1. orthorhombic NbPdAs (niobium palladium arsenide) (space group Pnma, No. 62): ML-r²SCAN longitudinal wave speed c_L 5.1 km s⁻¹
2. monoclinic Zr-Sn-Ir-Rh compound Zr18Sn3Ir2Rh10 (space group C2/m, No. 12): ML-r²SCAN longitudinal wave speed c_L 4.9 km s⁻¹
3. Ca2YIn3 (space group Cmmm): ML-r²SCAN longitudinal wave speed c_L 3.9 km s⁻¹
4. orthorhombic Sc4BiP2 (scandium bismuth phosphide) (space group Cmcm, No. 63): ML-r2SCAN+rVV10 longitudinal wave speed c_L 5.4 km s⁻¹
5. orthorhombic BaCu2ZrS4 (barium copper zirconium sulfide) (space group I222, No. 23): ML-r2SCAN+rVV10 longitudinal wave speed c_L 3.6 km s⁻¹
6. tetragonal SmOBr (space group P4/nmm, No. 129): ML-r²SCAN longitudinal wave speed c_L 3.5 km s⁻¹
7. monoclinic CoVSeS3 (space group C2/m, No. 12): ML-r2SCAN+rVV10 longitudinal wave speed c_L 4.3 km s⁻¹
8. tetragonal SrPd2Sb2 (strontium palladium antimonide) (space group P4/mmm, No. 123): ML-r²SCAN longitudinal wave speed c_L 3.8 km s⁻¹
9. monoclinic MnGeB (space group C2/m, No. 12): ML-r²SCAN longitudinal wave speed c_L 6.1 km s⁻¹
10. tetragonal BiInSn6Te8 (bismuth indium tin telluride) (space group P42/mmc, No. 131): ML-r²SCAN longitudinal wave speed c_L 3.4 km s⁻¹
11. tetragonal In-Pt-Mg compound InPt2Mg7 (space group I4/mmm, No. 139): ML-r²SCAN longitudinal wave speed c_L 4.3 km s⁻¹
12. trigonal CaKIrO6 (calcium potassium iridium oxide) (space group P-31c, No. 163): ML-r²SCAN longitudinal wave speed c_L 4.2 km s⁻¹
13. tetragonal Co3B2 (cobalt boride) (space group P4/mbm, No. 127): ML-r²SCAN longitudinal wave speed c_L 7.6 km s⁻¹
14. orthorhombic Ba-Mg-Cu compound Ba2MgCu3 (space group Cmcm, No. 63): ML-r²SCAN longitudinal wave speed c_L 3.0 km s⁻¹
15. monoclinic C14H14MnCl2O5S2 (space group C2/c, No. 15): ML-r2SCAN+rVV10 longitudinal wave speed c_L 3.8 km s⁻¹
16. rhombohedral Sr3PaSn3O12 (strontium protactinium tin oxide) (space group R3, No. 146): ML-r²SCAN longitudinal wave speed c_L 5.9 km s⁻¹
17. triclinic Rb4CuGe2O7 (space group P-1, No. 2): ML-r²SCAN longitudinal wave speed c_L 3.7 km s⁻¹
18. orthorhombic Ni4PtGe (nickel platinum germanide) (space group Cmmm, No. 65): ML-r²SCAN longitudinal wave speed c_L 5.1 km s⁻¹
19. hexagonal Ca-Ni-Ga compound CaNi3Ga2 (space group P6/mmm, No. 191): ML-r²SCAN longitudinal wave speed c_L 5.6 km s⁻¹
20. cubic Mg-Cu-Ag-In compound MgCuAgIn (space group F-43m, No. 216): ML-r²SCAN longitudinal wave speed c_L 4.1 km s⁻¹
21. monoclinic ZrZnCr2CoS6O2 (space group C2/c, No. 15): ML-r2SCAN+U longitudinal wave speed c_L 5.9 km s⁻¹
22. LiZr10CoPd10Pb10 (space group C222): ML-r²SCAN longitudinal wave speed c_L 4.2 km s⁻¹
23. monoclinic C2H12Mn2N2O10P2 (space group P21/c, No. 14): ML-r2SCAN+U+rVV10 longitudinal wave speed c_L 5.7 km s⁻¹
24. Sr3Ga2Sn2Pt2 (space group Cmmm): ML-r²SCAN longitudinal wave speed c_L 3.6 km s⁻¹
25. orthorhombic Lu3FeO6 (lutetium iron oxide) (space group Cmc21, No. 36): ML-r2SCAN+U longitudinal wave speed c_L 5.3 km s⁻¹
26. tetragonal YZrAl6CuGe (space group P-4m2, No. 115): ML-r²SCAN longitudinal wave speed c_L 6.4 km s⁻¹
27. tetragonal MgBe4TeSe4 (space group I-4, No. 82): ML-r2SCAN+rVV10 longitudinal wave speed c_L 5.4 km s⁻¹
28. rhombohedral TlPF6 (space group R32, No. 155): ML-r²SCAN longitudinal wave speed c_L 2.5 km s⁻¹
29. trigonal AgPbCrF6 (silver lead chromium fluoride) (space group P-31c, No. 163): ML-r2SCAN+U longitudinal wave speed c_L 3.4 km s⁻¹
30. monoclinic Y6Bi5Te (yttrium bismuth telluride) (space group C2/m, No. 12): ML-r2SCAN+rVV10 longitudinal wave speed c_L 3.8 km s⁻¹
31. rhombohedral Cr3NbS8 (chromium niobium sulfide) (space group R-3m, No. 166): ML-r²SCAN longitudinal wave speed c_L 4.6 km s⁻¹
32. cubic Pt4Sb3 (platinum antimonide) (space group I-43d, No. 220): ML-r2SCAN+rVV10 longitudinal wave speed c_L 3.5 km s⁻¹